However they are worded, all statements below give machine-learned estimates of the named method's results, not calculations or measurements. Some random noise has been added.

Applied to the Ba–Pd complex (Ba_{Hf}–Pd_{i}) in monoclinic hafnium(IV) oxide, ML-HSE06 hybrid DFT gives the binding energy (positive if they attract) (between neutral defects) as about 5.25 eV.
Method: ML-HSE06 hybrid DFT; property: association energy (isolated defects minus complex) for neutral defects; structure: a phosphorus–rhenium defect pair (PO–ReAl) in rhombohedral AlLaO3 (R-3c); value: 1.47 eV.
In the ML-HSE06 hybrid DFT description of a Ti dopant on a Ga site next to a P dopant on a Sb site in gallium antimonide, the binding energy (positive if they attract) (between neutral defects) is about 1.1 eV.
Applied to P_O–Cl_O in cubic Sc2O3 (Ia-3, no. 206), ML-HSE06 hybrid DFT gives the binding energy of the complex (neutral defects, positive = bound) as 2.67 eV.
